# Neural-network predictions for known or invented materials (not simulated directly)

compound & space group & system & functional & remark & result \\
\hline
Ga$_{2}$AsSb channel with an a-Dy$_{0.8}$Hf$_{0.2}$S$_{2.4}$ dielectric & - & - & ML-r2SCAN with hybrid band edges & a learned potential made the glass; this method failed a lab check; 4f levels left out & ΔE$_{c}$ (Dy$_{0.8}$Hf$_{0.2}$S$_{2.4}$ minus Ga$_{2}$AsSb) 1.25 eV \\
Ca$_{3}$Se$_{2}$S & P$\bar{3}$m1, trigonal & (0001) slab, from the bulk band edges & ML-r2SCAN+rVV10 & - & ionisation energy 5.37 eV \\
KNbO3/PbTiO3 on PbHfO3(001) & - & - & an ML model of a dielectric-dependent hybrid + spin-orbit coupling & this method failed a lab check & valence band lineup (KNbO$_{3}$ measured from PbTiO$_{3}$) -0.62 eV \\
Pd$_{5}$ThLi$_{2}$ & I4/mmm, tetragonal & - & ML-r2SCAN & - & bulk elastic modulus 110 GPa \\
interface of Ba$_{0.5}$Pb$_{0.5}$TiO$_{3}$ with Ba$_{0.5}$Sr$_{0.5}$HfO$_{3}$ (substrate: Ba$_{0.5}$Sr$_{0.5}$Sn$_{0.25}$Ge$_{0.75}$O$_{3}$(001)) & - & - & an ML model of a dielectric-dependent hybrid + spin-orbit coupling & this method failed a lab check & conduction band lineup (Ba$_{0.5}$Sr$_{0.5}$HfO$_{3}$ measured from Ba$_{0.5}$Pb$_{0.5}$TiO$_{3}$) 2.06 eV \\
VHg$_{3}$O$_{2}$F$_{6}$ & R$\bar{3}$m, rhombohedral & - & ML-r2SCAN+rVV10 & - & electron effective mass m* 0.68 m_e \\
CoYSi & P4/nmm, tetragonal & - & ML-r2SCAN+rVV10 & without LO-TO splitting & maximum zone-center phonon frequency (no LO-TO splitting) 358 1/cm \\
film of IrSn$_{2}$ on InP(100) & - & - & ML-r2SCAN & - & specific interfacial energy 0.91 J m⁻² \\
tetragonal Nb$_{5}$Te$_{4}$(110) on top of cubic Li$_{2}$S(110) & - & - & ML-r2SCAN+rVV10 & this method failed a lab check & work of separation per unit area 0.39 J m⁻² \\
Pb$_{3}$ZrHf$_{2}$O$_{12}$ & P2$_{1}$/m, monoclinic & - & ML-r2SCAN & - & total (electronic + ionic) dielectric constant 26.9 \\
V$_{2}$TlRb$_{3}$O$_{8}$ & P$\bar{3}$m1, trigonal & O-site vacancy & ML-DD-RSH-CAM & further charges may be stable & (+1/0) donor level above the valence band 4.04 eV \\
Si$_{2}$H$_{2}$Se$_{3}$ & P6$_{1}$, hexagonal & (11$\bar{2}$0) slab, from the bulk band edges & ML-HSE06 & - & ionisation energy 6.64 eV \\
Ge(SO4)2 & C2/m & - & ML-r2SCAN+rVV10 & - & hole eff. mass 7.3 m_e \\
BiAl0.75Y0.25O3/KNbO3 on BiAl0.25Sc0.75O3(001) & - & - & an ML model of a dielectric-dependent hybrid + spin-orbit coupling & this method failed a lab check & conduction band lineup (KNbO$_{3}$ measured from BiAl$_{0.75}$Y$_{0.25}$O$_{3}$) -0.84 eV \\
MgAl$_{2}$O$_{4}$ (magnesium aluminate) & Fd$\bar{3}$m, cubic & N dopant on an O site & ML-r2SCAN with HSE06 band edges & further charges may be stable & (0/-1) acceptor level above the valence band 2.87 eV \\
film of Pt$_{3}$Zn on ZnO(0001) & - & - & ML-r2SCAN with HSE06 band edges & this method failed a lab check & n-type barrier height 0.65 eV \\